Ga0.25In0.75As/Cd0.375Zn0.625Se, coherently strained to (001)-oriented In0.125Al0.875As
functional: ML-HSE06+SOC
remark: this method failed a lab check
VBO (first layer relative to the second layer): 1.0 eV

YTi2Zn5 (space group Immm)
functional: ML-r2SCAN
unscreened plasma frequency: 2.8 eV

In2SnS4 (space group C2/m)
functional: ML-HSE06+D3
formation energy from the elements: -0.6 eV atom⁻¹

Si/a-Y0.7Si0.3O1.65 interface
functional: ML-r2SCAN with hybrid band edges
remark: a learned potential made the glass; this method failed a lab check
CBO (insulator relative to the semiconductor): 2.0 eV